{"compound": "K1 Pr1 Se4 Si1 (10-1)", "space_group": "P2_1, monoclinic", "system": "from the bulk band edges", "method": "ML-r2SCAN+rVV10", "remark": "4f levels left out", "ionization potential (IP) [eV]": 4.92}
{"compound": "In1 N1 (11-20)", "space_group": "R3m, rhombohedral", "method": "ML-r2SCAN", "surface energy σ [J/m²]": 1.52}
{"compound": "Ba1 F2", "space_group": "Fm-3m, cubic", "system": "substitutional copper impurity at the fluorine site", "method": "ML-DD-RSH-CAM", "remark": "further charges may be stable", "transition level ε(0/-) measured from the VBM [eV]": 9.01}
{"compound": "(Al2O3)0.295(SiO2)0.561(Y2O3)0.079(La2O3)0.065 glass", "method": "ML-r2SCAN", "remark": "a learned potential made the glass", "estimated energy gap including band tails [eV]": 4.38}
{"compound": "Ag7 F23 Re4", "space_group": "I4/mcm, tetragonal", "method": "ML-r2SCAN", "bulk modulus B_0 [GPa]": 55}
{"compound": "Ba1 Mg1 O2", "space_group": "Pna2_1, orthorhombic", "method": "ML-HSE06", "estimated VBM–CBM gap [eV]": 4.71}
{"compound": "Li4 O5 U1", "space_group": "I4/m, tetragonal", "system": "substitutional vanadium impurity at the lithium site", "method": "ML-r2SCAN with HSE06 band edges", "remark": "further charges may be stable", "transition level ε(+/0) measured from the VBM [eV]": 3.26}
{"compound": "Mo1 Nb2 O12 V2", "space_group": "Pbcn, orthorhombic", "method": "ML-r2SCAN", "remark": "without LO-TO splitting", "maximum zone-center phonon frequency (no LO-TO splitting) [cm⁻¹]": 1002}
{"compound": "cubic KCl(100) grown on rhombohedral RbTmS2(10-11), coincidence cell 2", "method": "ML-r2SCAN+rVV10 with HSE06 band edges", "remark": "4f levels left out", "valence band offset (KCl relative to RbTmS2) [eV]": -1.98}
{"compound": "amorphous SiO2/HfO2 with an oxide layer of 50% Mo and 50% Pr", "method": "ML-r2SCAN", "remark": "a learned potential made the glass; this method failed a lab check; the HfO2 is largely crystalline", "ΔV_T [V]": -0.401}
{"compound": "orthorhombic Ca2Si(100) grown on orthorhombic GeS(100)", "method": "ML-r2SCAN+rVV10 with HSE06 band edges", "valence band offset (Ca2Si relative to GeS) [eV]": 0.83}
{"compound": "betaII-Li3VO4", "method": "ML-r2SCAN", "ε_elec from r2SCAN": 3.07}